Surrogate-model predictions

Q: What does surrogate hybrid DFT (HSE06) give for the lithium-beryllium pair (Li(Al)–Be(i)) in theta-aluminium oxide [C2/m, monoclinic]?
A: The binding energy (positive if they attract) (Li_Al(-1) + Be_i(+2) → Li_Al–Be_i(+1)) is 2.36 eV.

Task: estimate the ML-hybrid DFT (HSE06) result for the chlorine-scandium pair (Cl(C)–Sc(Si)) in 4H-carborundum [P6_3mc, hexagonal].
Answer: binding energy (positive if they attract) (Cl_C(+1) + Sc_Si(-1) → Cl_C–Sc_Si(0)) 1.4 eV

Q: What does surrogate hybrid DFT (HSE06) give for the barium-beryllium pair (Ba(Zn)–Be(In)) in indium gallium zinc oxide [P2/m, monoclinic] (chemically ordered alloy)?
A: The binding energy (positive if they attract) (between neutral defects) is 1.04 eV.

Q: What does ML-estimated hybrid DFT (HSE06) give for In on Cd's site next to Se on Te's site in zinc-blende CdTe [F-43m]?
A: The binding energy (positive if they attract) (between neutral defects) is 0.09 eV.